# ML estimates

ML-r²SCAN predicts that SrCa3Bi6N2O16 (P-1) has a distance to the next valence band of 0.02 eV.
ML-r²SCAN predicts that Sr2(SbO4)Br (P21/c) has a distance to the next valence band of 0.00 eV.